Calculated results with some random noise added

approximate HSE06 predicts that substitutional hafnium on the silicon sublattice paired with a hydrogen atom at an interstitial site in low quartz (SiO2) has a binding energy, neutral complex from neutral partners of 0.17 eV.
approximate HSE06 predicts that C occupying one O site directly beside one N atom in place of a host O atom in Hf0.5Zr0.5O2 in hafnia's polar orthorhombic form, with Hf and Zr in alternate (001) planes (remark: a level of C_O–N_O may be missing) has a binding energy for C_O(+2) + N_O(-1) → C_O–N_O(+1) of 2.21 eV.
approximate HSE06 gives C occupying one As site adjacent to the Al monovacancy in zinc-blende AlAs (remark: C_As–v_Al(0) can rearrange into a lower defect; C_As–v_Al can rearrange into a lower defect; v_Al can rearrange into a lower defect) a neutral binding energy of 0.59 eV.
approximate HSE06 predicts that a nearest-neighbor pair of the F vacancy and O on the F site in CaF2 (Fm-3m) has a binding energy of the complex formed via O_F(-1) + v_F(-1) → O_F–v_F(-2) of -0.44 eV.
approximate HSE06 predicts that a vacancy left by a missing O atom directly beside Al substituting for Mg in rock-salt MgO has a binding energy (positive if they attract) (Al_Mg(+1) + v_O(+1) → Al_Mg–v_O(+2)) of -0.7 eV.
approximate HSE06 gives one Sc atom in place of a host Hf atom and Mg on the Hf sublattice on neighbouring sites in monoclinic HfO2 (remark: the host may rearrange around Mg_Hf(+1)) a stabilization energy of the pair in Mg_Hf(+1) + Sc_Hf(-1) → Mg_Hf–Sc_Hf(0) of 0.67 eV.
approximate HSE06 gives F on C's site next to Sc on Si's site in 4H-SiC (P63mc) a fixed-charge binding energy for F_C(+3) + Sc_Si(-1) → F_C–Sc_Si(+2) of 2.86 eV.
approximate HSE06 gives a nearest-neighbor pair of an extra, interstitial fluorine atom and indium in place of one gallium atom in wurtzite GaN (remark: In_Ga–F_i can rearrange into a lower defect; F_i can rearrange into a lower defect) a binding energy of the neutral pair of -0.17 eV.
approximate HSE06 predicts that Al on In's site next to Al on In's site in bixbyite In2O3 has a binding energy of the neutral pair of -0.12 eV.
approximate HSE06 predicts that K on Sn's site next to Y on Sn's site in litharge-type SnO has a charge-conserving binding energy for K_Sn(-1) + Y_Sn(+1) → K_Sn–Y_Sn(0) of 0.04 eV.
approximate HSE06 gives Sr on the Zr site beside a F atom occupying an O site in monoclinic ZrO2 (P21/c) (remark: the host may rearrange around F_O–Sr_Zr(+2); the host may rearrange around Sr_Zr(0)) a binding energy (positive if they attract) (F_O(+1) + Sr_Zr(0) + h⁺ → F_O–Sr_Zr(+2)) of 0.5 eV.
approximate HSE06 predicts that C on O's site next to Fe on Ga's site in beta-Ga2O3 has an energy lowering upon pairing, C_O(-1) + Fe_Ga(-1) → C_O–Fe_Ga(-2) of 0.06 eV.